Machine-learning estimates, not calculations

Task: estimate the ML-HSE06 result for the C_Ge-Fe_i complex in SiGe, ordered as zinc blende (the real alloy is random).
Answer: binding energy for C_Ge(0) + Fe_i(0) → C_Ge–Fe_i(0) 0.06 eV

Task: estimate the ML-estimated HSE06 result for B on Zn's site next to Na on Zn's site in zinc-blende ZnS (F-43m).
Answer: binding energy with the Fermi level at the conduction band's bottom 0.34 eV

Q: What does ML-r2SCAN give for Br migration by the vacancy mechanism in C (Fd-3m) (diamond-cubic, on C's site, paired with a vacancy of C, charge -1)?
A: The migration enthalpy is 8.73 eV.

Q: What does estimated HSE06 give for the Fe_Al-La_Al pair in α-Al2O3?
A: The fixed-charge binding energy for Fe_Al(-2) + La_Al(0) → Fe_Al–La_Al(-2) is 0.44 eV.

Q: What does ML-predicted HSE06 give for interstitial Co next to interstitial Cu in monoclinic ZrO2 (P21/c)?
A: The binding energy for all-neutral constituents is 0.63 eV.

Task: estimate the ML-predicted HSE06 result for Te at a site normally held by O next to a vacancy left by a missing Ga atom in beta-Ga2O3 (C2/m).
Answer: binding energy (positive if they attract) (Te_O(+4) + v_Ga(+1) → Te_O–v_Ga(+5)) 7.25 eV

Task: estimate the ML-estimated HSE06 result for the F_O-W_Sc complex in cubic Sc2O3 (remark: shallow levels aren't counted).
Answer: transition level for +4/+3 relative to the VBM 2.04 eV

Q: What does estimated HSE06 give for the first-neighbour pair formed by interstitial Mn and interstitial H in 3C-SiC (remark: shallow levels aren't counted)?
A: The transition level above valence band (+1/0) is 1.66 eV.